* Na₆PtF₁₂ in R3̄, rhombohedral: ML-r²SCAN (remark: without LO-TO splitting) ω_max(Γ) 573 1/cm
* Na₂PbF₄ in P4₁22, tetragonal: ML-r2SCAN+U (remark: without LO-TO splitting) ω_max(Γ) 391 1/cm
* YHfOF5 in Pmc21: ML-r²SCAN (remark: without LO-TO splitting) ω_max(Γ) 736 1/cm
* SrGaTaO₅ in C2/c, monoclinic: ML-HSE (remark: without LO-TO splitting) ω_max(Γ) 907 1/cm
* Cs₂GeS₄ in C2/m, monoclinic: ML-r2SCAN+rVV10 (remark: without LO-TO splitting) ω_max(Γ) 502 1/cm
* CaGeSe₂ in Pm, monoclinic: ML-r2SCAN+rVV10 (remark: without LO-TO splitting) ω_max(Γ) 232 1/cm
* Mg₈O₇(O₂) in R3̄m, rhombohedral: ML-r²SCAN (remark: without LO-TO splitting) ω_max(Γ) 714 1/cm
* Ga₄SrSe₇ in Pc, monoclinic: ML-r2SCAN+rVV10 (remark: without LO-TO splitting) ω_max(Γ) 297 1/cm
* Rb₄Fe₂S₅ in P1̄, triclinic: ML-r2SCAN+rVV10 (remark: without LO-TO splitting) ω_max(Γ) 389 1/cm
* Nd₄Si₆PtO₂₀ in P2₁/c, monoclinic: ML-r²SCAN (remark: without LO-TO splitting) ω_max(Γ) 1126 1/cm
* KNaTaOF₅ in Pna2₁, orthorhombic: ML-r²SCAN (remark: without LO-TO splitting) ω_max(Γ) 931 1/cm
* Al₂SiO₅ in I4₁/amd, tetragonal: ML-r²SCAN (remark: without LO-TO splitting) ω_max(Γ) 1069 1/cm
* Mg3Pt35PbSe3S36 in P-1: ML-r2SCAN+rVV10 (remark: without LO-TO splitting) ω_max(Γ) 458 1/cm
* ordered Al₀.₅Ga₀.₅Sb in R3m, rhombohedral: ML-r²SCAN (remark: without LO-TO splitting) ω_max(Γ) 326 1/cm
* ZnIn4P4Te in R3m: ML-r²SCAN (remark: without LO-TO splitting) ω_max(Γ) 335 1/cm
* La₂Y₃Si₄Ni₁₀Ge₆ in R3̄m, rhombohedral: ML-r²SCAN (remark: without LO-TO splitting) ω_max(Γ) 381 1/cm
* MgFeMo3O8 in Cc: ML-r2SCAN+U (remark: without LO-TO splitting) ω_max(Γ) 741 1/cm
* BiAl₂Te₄ in I4/m, tetragonal: ML-r2SCAN+rVV10 (remark: without LO-TO splitting) ω_max(Γ) 369 1/cm
* Ca₂SiS₄ in Fd3̄m, cubic: ML-r²SCAN (remark: without LO-TO splitting) ω_max(Γ) 457 1/cm
* AlIn₆Si₃SbSe₁₂ in P1̄, triclinic: ML-r2SCAN+rVV10 (remark: without LO-TO splitting) ω_max(Γ) 500 1/cm
* Ag₂In₂Se₃S in C2, monoclinic: ML-r2SCAN+rVV10 (remark: without LO-TO splitting) ω_max(Γ) 307 1/cm
* YNO₂ in P2₁/c, monoclinic: ML-r²SCAN (remark: without LO-TO splitting) ω_max(Γ) 1480 1/cm
* NaTl3Mo2O8 in P-3m1: ML-r²SCAN (remark: without LO-TO splitting) ω_max(Γ) 925 1/cm
* AgSb₇Pd₁₆O₁₆ in P6₃/mmc, hexagonal: ML-r2SCAN+rVV10 (remark: without LO-TO splitting) ω_max(Γ) 677 1/cm
* ScRuRhGa in F4̄3m, cubic: ML-r²SCAN (remark: without LO-TO splitting) ω_max(Γ) 245 1/cm
* SrGa₂(P₂O₇)₂ in P1̄, triclinic: ML-r²SCAN (remark: without LO-TO splitting) ω_max(Γ) 1237 1/cm
* YPtAl in P-62m: ML-r²SCAN (remark: without LO-TO splitting) ω_max(Γ) 288 1/cm
* OsC₃O₃Cl₂ in P3₁, trigonal: ML-PBE0 (remark: without LO-TO splitting) ω_max(Γ) 1915 1/cm
* RaCoF6 in C2/m: ML-r²SCAN (remark: without LO-TO splitting) ω_max(Γ) 624 1/cm
* GdCo₃O₆ in P6₃/mmc, hexagonal: ML-r2SCAN+U (remark: without LO-TO splitting) ω_max(Γ) 712 1/cm
* Al₂CoF₉ in P1, triclinic: ML-r2SCAN+U (remark: without LO-TO splitting) ω_max(Γ) 714 1/cm
* Gd8BiAl7O24 in P-1: ML-r²SCAN (remark: without LO-TO splitting) ω_max(Γ) 738 1/cm